crystal, functional, remark, result
"F-43m ZnSe(110) on I4/mcm Ba3SiO5(112), fit 2", ML-r2SCAN+rVV10 with HSE06 band edges, -, band offset VBM(ZnSe) − VBM(Ba₃SiO₅) -1.15 eV
Pmc21 ScAlN2(010) [wurtzite (10-10)] on P-4m2 Si3Ge(110) [diamond structure (100)], ML-r2SCAN+rVV10 with HSE06 band edges, -, band offset VBM(ScAlN₂) − VBM(Si₃Ge) -2.39 eV
SiC(110) (F-43m)/CaCN₂(01-12) (R-3m) interface, ML-r2SCAN+rVV10 with HSE06 band edges, -, band offset VBM(SiC) − VBM(CaCN₂) 1.28 eV
Fe₂O₃(10-11) (R-3c)/BaSiO₃(001) (P2₁2₁2₁) interface, ML-r2SCAN+rVV10 with HSE06 band edges, -, band offset VBM(Fe₂O₃) − VBM(BaSiO₃) 1.24 eV
"Pnma Sr2Si(100) on Fd-3m Ge(110), fit 2", ML-r2SCAN+rVV10 with HSE06 band edges, -, band offset VBM(Sr₂Si) − VBM(Ge) -0.48 eV
F-43m AlSb(111)B on I-42d CuGaSe2(101), ML-r2SCAN+rVV10 with HSE06 band edges, -, band offset VBM(AlSb) − VBM(CuGaSe₂) 0.47 eV
Mg₃NF₃(100) (Pm-3m)/FeAs₂(101) (Pnnm) interface, ML-r2SCAN+rVV10 with HSE06 band edges, -, band offset VBM(Mg₃NF₃) − VBM(FeAs₂) -2.26 eV
"ZnSe(110) (F-43m)/ZnAl₂Te₄(001) (I-4) interface, coincidence cell 3", ML-r2SCAN+rVV10 with HSE06 band edges, -, band offset VBM(ZnSe) − VBM(ZnAl₂Te₄) -0.71 eV
TaBO₄(110) (I4₁/amd)/AgTaF₆(001) (P4₂/mcm) interface, ML-r2SCAN+rVV10 with HSE06 band edges, -, band offset VBM(TaBO₄) − VBM(AgTaF₆) -0.77 eV
4H SiC(10-10)/Cu₃TaSe₄(110) (P-43m) interface, ML-r2SCAN+rVV10 with HSE06 band edges, -, band offset VBM(SiC) − VBM(Cu₃TaSe₄) -0.41 eV
NaH(100) (Fm-3m)/Bi₂In₄S₉(100) (P2₁/m) interface, ML-r2SCAN+rVV10 with HSE06 band edges, -, band offset VBM(NaH) − VBM(Bi₂In₄S₉) 1.09 eV
SrMg₂Sb₂(0001) (P-3m1)/Ba₂ZnAs₂(010) (Ibam) interface, ML-r2SCAN+rVV10 with HSE06 band edges, -, band offset VBM(SrMg₂Sb₂) − VBM(Ba₂ZnAs₂) 0.09 eV
GdAlO₃(100) (Pnma)/TeO₂(101) (P4₁2₁2) interface, ML-r2SCAN+rVV10 with HSE06 band edges, 4f levels left out, band offset VBM(GdAlO₃) − VBM(TeO₂) -0.46 eV
Pm-3m CsCl(110) on F-43m SiGe(110), ML-r2SCAN+rVV10 with HSE06 band edges, -, band offset VBM(CsCl) − VBM(SiGe) -3.45 eV
ZrSe₃(001) (P2₁/m)/GaAs(110) (F-43m) interface, ML-r2SCAN+rVV10 with HSE06 band edges, -, band offset VBM(ZrSe₃) − VBM(GaAs) -0.64 eV
Fm-3m K2O(110) on Pnma YF3(111), ML-r2SCAN+rVV10 with HSE06 band edges, -, band offset VBM(K₂O) − VBM(YF₃) 5.35 eV